A fitted model's guesses for real and hypothetical materials.

When the (1$\bar{2}$0) surface of triclinic Mn$_{4}$Zn$_{11}$ in P$\bar{1}$ is calculated with ML-DFT-r2SCAN, the work function is 4.3 eV.
We ran ML-r²SCAN+rVV10 on hexagonal Hf$_{3}$Al$_{3}$C$_{5}$(0001)/rhombohedral LiPb(10$\bar{1}$1) (remark: this method failed a lab check) and found that its interface separation energy is 1.7 J/m2.
When amorphous germanium-tellurium-selenium-sulfur (16 at.% Ge, 21 at.% Te, 49 at.% Se and 14 at.% S) is calculated with ML-r²SCAN with HSE06's shift (remark: a learned potential made the glass; this method failed a lab check), the predicted Tauc bandgap E$_{g}$ is 1.3 eV.
When triclinic CaHf$_{2}$P$_{2}$Ra$_{3}$S$_{14}$Sn in P1 is calculated with ML-r²SCAN+rVV10, the predicted E$_{gap}$ is 2.1 eV.